Estimated by a model fitted to DFT

estimated r2SCAN+rVV10 gives tetragonal Mo3B2(100) on cubic CsAu(110) (remark: this method failed a lab check: work of separation) a separation work of 1.45 J/m2.